# Learned estimates of DFT results for materials that may not exist

Q: What does ML-r²SCAN shifted to the HSE06 gap give for Fr4V3Mo4PO24 (space group P21212)?
A: The direct optical absorption onset E_onset at 10 μm⁻¹ is 4.5 eV.

Q: What does ML-r²SCAN shifted to the HSE06 gap give for MgSeO3 (space group Pnma, No. 62)?
A: The direct optical absorption onset E_onset at 10 μm⁻¹ is 6.1 eV.

Q: What does ML-r²SCAN shifted to the HSE06 gap give for RbTa3O6(SeO3)2 (space group Pbcm, No. 57)?
A: The direct optical absorption onset E_onset at 10 μm⁻¹ is 5.3 eV.

Q: What does ML-r²SCAN+rVV10 shifted to the HSE06 gap give for LiAlPo2 (space group I4/mcm, No. 140)?
A: The direct optical absorption onset E_onset at 10 μm⁻¹ is 2.6 eV.